Surrogate-model predictions for known or invented materials (not simulated directly):

ML-r²SCAN+U gives ZnCrTi(IrO4)3 (R3c) (remark: without LO-TO splitting) an ω_max(Γ) of 758 cm⁻¹.